ScYSe$_3$ in Pnma by ML-r²SCAN+rVV10 => F$_{vib}$ including zero-point energy at 100 K 23 meV per atom
RbKNa$_2$Te$_2$ in P2/c by ML-r²SCAN+rVV10 shifted to the HSE06 gap => estimated optical absorption onset relative to E$_g$ 0.09 eV